Values estimated by a neural network for possibly hypothetical materials:

ML-r2SCAN run on Zr2Cu2Al (#65) finished: bare plasma frequency ω_pl = 3.99 eV
ML-HSE06 run on BaPb2SbIBr2 (#123) finished: formation enthalpy = -1.17 eV per atom
ML-r2SCAN on a learned potential's paths run on Sc2PSe (#194), migration of the Se vacancy, path: the easiest finished: migration energy = 2.54 eV
ML-r2SCAN run on Ti4PtZn3 (#51), (001) facet finished: work function = 4.23 eV
ML-r2SCAN run on Li5SbS4Cl2 (#18), (010) facet finished: IP = 6.50 eV
ML-r2SCAN run on ErRhSn (#62) finished: bulk resistivity at room temperature = 45.7 micro-ohm cm
ML-HSE06 run on amorphous Ge29Si30Se41 (remark: a learned potential made the glass) finished: predicted bandgap energy with band tails omitted = 1.90 eV
an ML model of the study of a defect (r2SCAN+rVV10, against HSE06's band edges) run on MgMo3Cl10 (#12), substitutional S impurity at the Cl site (remark: further charges may be stable) finished: defect formation enthalpy at mid-gap E_F under the growth conditions most favourable to the defect = 0.82 eV
ML-r2SCAN run on Y2Ta2NiSi (#81) finished: bare plasma frequency ω_pl = 2.22 eV
ML-r2SCAN run on aluminum silicon oxynitride glass (Si/(Al+Si) = 0.4, N/(N+O) = 0.12) (remark: a learned potential made the glass) finished: static relative permittivity ε_r = 7.08
ML-r2SCAN+rVV10 run on Hf0.81Y0.16Ti0.03O1.92 glass (remark: a learned potential made the glass) finished: mass per unit volume = 8.72 g/cm^3
ML-r2SCAN run on silicon aluminum oxynitride glass (Al/(Si+Al) = 0.35, N/(N+O) = 0.57) (remark: a learned potential made the glass) finished: static relative permittivity ε_r = 8.0